# Estimates from a network trained on simulations for known or invented materials

We ran ML-r²SCAN shifted to the HSE06 gap on ZnBeTe₂ (Pna2₁, #33) and found that its refractive index at 589 nm is 2.8. When Ta2ZnCo2SnO10 (C2/c) is calculated with ML-r²SCAN+U shifted to the HSE06 gap, the refractive index at 589 nm is 2.1.